Calculated results with some random noise added

Compound	Symmetry	Case	Method	Remark	Result
monoclinic ZrO2	P21/c	F_O-Sr_Zr complex	approximate HSE06	the host may rearrange around F_O–Sr_Zr(+2); the host may rearrange around F_O–Sr_Zr(+1)	transition level above valence band (+2/+1) 0.2 eV
cubic diamond (C)	-	1NN complex of the C interstitial with the Mg_C substitutional defect	approximate HSE06	Mg_C–C_i(+2) has rearranged away from the named sites; Mg_C–C_i(+1) has rearranged away from the named sites	transition level above valence band (+2/+1) 2.33 eV
zinc-blende GaP	F-43m	vacant P site beside substitutional Si on the Ga sublattice	approximate HSE06	Si_Ga–v_P can rearrange into a lower defect	energy of the 0/-1 transition above the valence band top 1.6 eV
bulk 2H-WS2	-	Cl substituting for S	approximate HSE06	-	thermodynamic charge transition level (+1/0) from the valence band 0.78 eV
zinc-blende GaAs	-	Si at a site normally held by Ga immediately neighbouring S at a site normally held by As	approximate HSE06	-	(+1/0) level measured from the valence band maximum 0.52 eV
hexagonal La2O3	-	nearest-neighbour pair of the Y_La substitutional defect and Y at a site normally held by La	approximate HSE06	-	transition level above valence band (+1/0) 0.93 eV
β-Si3N4	-	first-neighbour pair formed by a single O atom replacing N and C on the N sublattice	approximate HSE06	-	+2/+1 ionization level above the VBM 0.32 eV
polar orthorhombic HfO2	Pca21	nearest-neighbour configuration of the C_O substitutional defect and the Si_Hf substitutional defect	approximate HSE06	-	ε(+2/+1) above the valence band maximum 3.4 eV